Please note that all values here are machine-learned estimates of the indicated method's results, not actual calculations or measurements. Some random noise has been added.

The estimated HSE06 interstitial trapping energy (energy before capture minus energy after, neutral charge states throughout) for an interstitial B atom held at the vacancy-centred Zn2V cluster in Ge is 4.3 eV.
Estimated HSE06 binding energy for neutral pair from neutral constituents (energy released on pairing) for the (Al$_\text{i}$–S$_\text{i}$) defect complex in diamond-cubic germanium: 1.2 eV.
[estimated HSE06] The pairing energy (neutral defects, energy released on pairing) for the iron-zirconium pair (Fe_Ge–Zr_i) in diamond-cubic Ge is 2.6 eV.
For the complex formed by Ge-site Mg and a vacancy on the Ge sublattice in zinc-blende SiGe (ordered arrangement of the alloy atoms), estimated HSE06 gives the binding energy of the complex for neutral pair from neutral constituents (energy released on pairing) as 2.4 eV.
Evaluating the binding energy Eb for neutral pair from neutral constituents (isolated defects minus complex) for ruthenium at an interstitial site complexed with aluminum at an interstitial site in Si-I with estimated HSE06 gives 0.9 eV.
